## monoclinic AlCdCuSe₅Zn₂ (#8)
ML-DFT-r2SCAN results
electron density of states mass: 0.128 m_e

## triclinic C₁₈H₁₀BrFFrNiS₁₀ (#1)
ML-r²SCAN+rVV10 results
electron density of states mass: 5.9 m_e

## Ca3Cd3Sb2P2 (Pnma)
ML-r²SCAN+rVV10 results
electron density of states mass: 0.42 m_e

## hexagonal AgSc₅Se₈ (#176)
ML-DFT-r2SCAN results
electron density of states mass: 2.26 m_e

## Ra2CaHgO4 (P4/mmm)
ML-DFT-r2SCAN results
electron density of states mass: 1.44 m_e

## triclinic C₁₃H₁₀N₂O₆La (#2)
ML-r²SCAN+rVV10 results
electron density of states mass: 9.5 m_e

## triclinic Cd₂HO₅Sb (#2)
ML-DFT-r2SCAN results
electron density of states mass: 0.29 m_e

## monoclinic S₂Te (#4)
ML-r²SCAN+rVV10 results
electron density of states mass: 1.53 m_e

## monoclinic O₇Sc₂Si₂ (#12)
ML-DFT-r2SCAN results
electron density of states mass: 3.3 m_e

## triclinic As₂Mg₂O₇ (#2)
ML-DFT-r2SCAN results
electron density of states mass: 0.44 m_e

## rhombohedral O₁₂SSm₆ (#148)
ML-DFT-r2SCAN results
electron density of states mass: 1.11 m_e

## monoclinic Ca₂K₂S₆U (#12)
ML-r²SCAN+rVV10 results
electron density of states mass: 27 m_e

## monoclinic O₈P₂SiSn (#14)
ML-DFT-r2SCAN results
electron density of states mass: 3.2 m_e

## monoclinic Al₂LaO₆Y (#8)
ML-DFT-r2SCAN results
electron density of states mass: 1.01 m_e

## cubic GeO₁₂Sr₄Ti₃ (#229)
ML-DFT-r2SCAN results
electron density of states mass: 3.1 m_e

## O₇Tm₂V₂ pyrochlore
ML-r²SCAN+U results
electron density of states mass: 0.90 m_e